{"formula": "ZrS2 monolayer contacted by Pt3Sn (111)", "xc": "ML-r2SCAN+rVV10 with HSE06 band edges", "remark": "this method failed a lab check", "Schottky barrier to the conduction band [eV]": 0.47}
{"formula": "MoS2 monolayer contacted by ZrSiSe", "xc": "ML-r2SCAN+rVV10 with HSE06 band edges", "remark": "this method failed a lab check", "Schottky barrier to the conduction band [eV]": 0.81}